Machine-learning estimates, not calculations

[surrogate HSE06] wurtzite GaN [P63mc], nearest-neighbor pair of tungsten on the gallium site and germanium at a gallium site (remark: shallow levels aren't counted): CBM-referenced depth of ε(+3/+2) = 1.78 eV
[estimated HSE06] β-Ga2O3, Fe atom occupying a Ga site next to interstitial Na (remark: shallow levels aren't counted): +2/+1 thermodynamic level below the CBM = 3.85 eV
[ML-HSE06] sinoite (Si2N2O), C on N's site next to interstitial Be (remark: shallow levels aren't counted): energy of the +1/-1 transition below the conduction band bottom = 1.45 eV
[surrogate HSE06] bixbyite Y2O3, nearest-neighbour configuration of K on the Y sublattice and the Ge_Y substitutional defect (remark: shallow levels aren't counted): transition level below conduction band (-1/-3) = 1.41 eV
[estimated HSE06] monoclinic HfO2, Sr atom occupying a Hf site beside substitutional Be on the Hf sublattice (remark: shallow levels aren't counted): 0/-1 level below the conduction band minimum = 4.37 eV
[ML-HSE06] crystalline InGaZnO4, with Ga and Zn ordered in rows, complex of a vacancy left by a missing Ga atom and substitutional Cd on the In site at nearest-neighbour separation (remark: shallow levels aren't counted): distance of the +1/0 level below the conduction band = 2.52 eV
[ML-HSE06] anatase TiO2, substitutional K on the Ti sublattice next to a vacant Ti site (remark: shallow levels aren't counted): distance of the -5/-7 level below the conduction band = 1.24 eV
[ML-HSE06] low quartz (SiO2), complex of As substituting for Si and substitutional Ca on the Si sublattice (remark: shallow levels aren't counted): 0/-1 level below the conduction band minimum = 5.52 eV
[ML-predicted HSE06] zinc-blende SiGe [F-43m], phosphorus in place of one germanium atom paired with palladium replacing a silicon atom, an ordered alloy (remark: shallow levels aren't counted): transition level below conduction band (0/-1) = 0.44 eV
[ML-predicted HSE06] 2H-WSe2 [P63/mmc], Mo-on-W substitution immediately neighbouring an extra Be atom between lattice sites (remark: shallow levels aren't counted): ε(+1/0) measured down from the conduction band edge = 0.26 eV
[ML-predicted HSE06] 2H-MoS2 [P63/mmc], substitutional Mg on the Mo site adjacent to the Se-on-S substitution (remark: shallow levels aren't counted): distance of the -1/-2 level below the conduction band = 0.81 eV
[ML-predicted HSE06] fluorite CaF2, nearest-neighbor pair of substitutional N on the F sublattice and As replacing a Ca atom (remark: shallow levels aren't counted): E_C − ε(-1/-3) = 2.34 eV